Crystal & Symmetry & Case & Method & Result \\
\hline
CsAgBaBr$_4$ & #11 & - & ML-r2SCAN+rVV10 shifted to the HSE06 gap & refractive index at 589 nm 1.9 \\
InAlP$_2$ & #115 & Pd incorporated on the In sublattice (Pd$_{\mathrm{In}}$) & ML-r2SCAN, against HSE06's band edges & defect's deepest level, from the nearer band edge 1.0 eV \\